Surrogate-model predictions

| crystal | method | remark | work of separation W$_{sep}$ [J m⁻²] |
|---|---|---|---|
| cubic ZnTe(100) covered by cubic InTe(110) | surrogate r²SCAN+rVV10 | this method failed a lab check: work of separation | 0.58 |
| rhombohedral B(11-20) covered by orthorhombic P$_2$O$_5$(100) | surrogate r²SCAN+rVV10 | - | 1.17 |
| orthorhombic Zn$_2$SnO$_4$(010) [spinel (110)] covered by cubic LiGa(110) | surrogate r²SCAN+rVV10 | this method failed a lab check: work of separation | 2.59 |
| Cmcm ScGe2(021) on I4/mmm TiAl3(112) | surrogate r²SCAN+rVV10 | - | 2.29 |
| hexagonal Na$_3$As(0001) covered by trigonal MgI$_2$(0001) | surrogate r²SCAN+rVV10 | - | 0.19 |
| tetragonal SnO$_2$(101) covered by rhombohedral B$_{13}$C$_2$(0001) | surrogate r²SCAN+rVV10 | this method failed a lab check: work of separation | 4.53 |
| cubic Al(110) covered by W(110) [Pm-3n] | surrogate r²SCAN+rVV10 | - | 4.29 |
| tetragonal BaS$_3$(001) covered by cubic KBr(100) | surrogate r²SCAN+rVV10 | - | 0.21 |